Machine-learning estimates, not calculations

alpha-Al2O3 [No. 167], (Cl_O–Te_O) defect complex by ML-predicted HSE => binding energy (positive if they attract) (Cl_O(+1) + Te_O(0) → Cl_O–Te_O(+1)) 0.53 eV
α-GaN, (Fe_Ga–Ti_Ga) defect complex by surrogate HSE => binding energy (positive if they attract) (Fe_Ga(-1) + Ti_Ga(+1) → Fe_Ga–Ti_Ga(0)) 0.71 eV
α-quartz SiO2 [P3221], N on O's site next to Y on Si's site by ML-HSE => binding energy (positive if they attract) (N_O(0) + Y_Si(-1) → N_O–Y_Si(-1)) 0.08 eV
diamond cubic Si, (P_Si–Co_i) defect complex by ML-estimated HSE => binding energy (positive if they attract) (P_Si(+1) + Co_i(+1) → P_Si–Co_i(+2)) -0.53 eV